Machine-learning estimates, not calculations

orthorhombic ZrGe2(010)/rhombohedral RbNdS2(10-11) by ML-r2SCAN+rVV10 (remark: this method failed a lab check: work of separation) → work per unit area to separate the interface into two free surfaces 0.66 J/m²